Predictions of a model fitted to DFT:

ML-DD-RSH-CAM predicts that a N atom occupying a Te lattice site (NTe) in GaZnAgTe3 [Cm, #8] (remark: further charges may be stable) has a transition level above valence band (0/-1) of 0.02 eV.

ML-DD-RSH-CAM predicts that Ti on N's site in Mg2NF [I41/amd] (remark: further charges may be stable) has a transition level above valence band (0/-1) of 3.79 eV.

ML-r2SCAN with HSE06 band edges gives an O vacancy (Vac_O) in V2MgAg2CaO8 [P-3, #147] (remark: further charges may be stable) a transition level above valence band (0/-1) of 3.38 eV.

ML-r2SCAN with HSE06 band edges predicts that a Li atom occupying a Ca lattice site (LiCa) in PbCaF6 [Fm-3m, #225] (remark: further charges may be stable) has a transition level above valence band (0/-1) of 2.49 eV.

ML-r2SCAN+rVV10 with HSE06 band edges predicts that a Te vacancy (VTe) in PtTeO4 [C2/m, #12] (remark: further charges may be stable) has a transition level above valence band (0/-1) of 0.77 eV.

ML-r2SCAN+rVV10 with HSE06 band edges gives Li on Cd's site in CdSiSb2 [I-42d] (remark: further charges may be stable) a transition level above valence band (0/-1) of 0.01 eV.

ML-r2SCAN+rVV10 with HSE06 band edges predicts that a Pd atom occupying a Ta lattice site (PdTa) in TaTl3S4 [I-43m, #217] (remark: further charges may be stable) has a transition level above valence band (0/-1) of 1.05 eV.

ML-r2SCAN with HSE06 band edges gives a N atom occupying an O lattice site (NO) in AlCuO2 [P63/mmc, #194] (remark: further charges may be stable) a transition level above valence band (0/-1) of 0.87 eV.

ML-DD-RSH-CAM predicts that antisite Mg on the Al sublattice (MgAl) in Al2MgSe4 [R-3m, #166] (remark: further charges may be stable) has a transition level above valence band (0/-1) of 0.60 eV.

ML-r2SCAN with HSE06 band edges predicts that a vanadium vacancy (Vac_V) in VCu3Te4 [P-43m, #215] (remark: further charges may be stable) has a transition level above valence band (0/-1) of 0.45 eV.

ML-HSE06 predicts that a Pr atom occupying an As lattice site (PrAs) in As2S3 [P21/c, #14] (remark: further charges may be stable; 4f levels left out) has a transition level above valence band (0/-1) of 2.43 eV.

ML-HSE06 gives antisite Mg on the Ga sublattice (MgGa) in GaMgBr5 [C2221, #20] (remark: further charges may be stable) a transition level above valence band (0/-1) of 1.05 eV.

ML-r2SCAN with HSE06 band edges gives a C atom occupying a N lattice site (CN) in WZnN2 [P63/mmc, #194] (remark: further charges may be stable) a transition level above valence band (0/-1) of 0.00 eV.

ML-HSE06 gives a C atom occupying an As lattice site (CAs) in ordered In0.125Ga0.875As [F-43m, #216] (remark: further charges may be stable) a transition level above valence band (0/-1) of 0.04 eV.

ML-r2SCAN with HSE06 band edges predicts that a N atom occupying an O lattice site (NO) in Ca4P6O19 [P-1, #2] (remark: further charges may be stable) has a transition level above valence band (0/-1) of 1.99 eV.

ML-r2SCAN+rVV10 with HSE06 band edges gives Si on Al's site in Sr2GaAlSe5 [Cmc21] (remark: further charges may be stable) a transition level above valence band (0/-1) of 1.48 eV.

ML-r2SCAN with HSE06 band edges predicts that a N atom occupying a Se lattice site (NSe) in HfCu2Te2Se [C2/m, #12] (remark: further charges may be stable) has a transition level above valence band (0/-1) of 0.01 eV.

ML-HSE06 gives a Be atom occupying an Al lattice site (BeAl) in AlN [P63mc, #186] (remark: further charges may be stable) a transition level above valence band (0/-1) of 0.92 eV.

ML-DD-RSH-CAM predicts that a Br vacancy (VBr) in SrK6Br8 [Cm, #8] (remark: further charges may be stable) has a transition level above valence band (0/-1) of 6.73 eV.

ML-r2SCAN with HSE06 band edges predicts that a N atom occupying an O lattice site (NO) in WPd2Zr2BaO12 [P-1, #2] (remark: further charges may be stable) has a transition level above valence band (0/-1) of 1.88 eV.

ML-r2SCAN with HSE06 band edges predicts that a S atom occupying a F lattice site (SF) in Au2CsF7 [C2/c, #15] (remark: further charges may be stable) has a transition level above valence band (0/-1) of 3.14 eV.

ML-HSE06 predicts that a Zn atom occupying a Ra lattice site (ZnRa) in TiRaF6 [R-3m, #166] (remark: further charges may be stable) has a transition level above valence band (0/-1) of 5.69 eV.

ML-HSE06 gives a C substitutional (CP) in P [Cmce, #64] (remark: further charges may be stable) a transition level above valence band (0/-1) of 0.03 eV.

ML-HSE06 gives a Li atom occupying a Sr lattice site (LiSr) in Au2Sr4BaO8 [I4/mmm, #139] (remark: further charges may be stable) a transition level above valence band (0/-1) of 0.38 eV.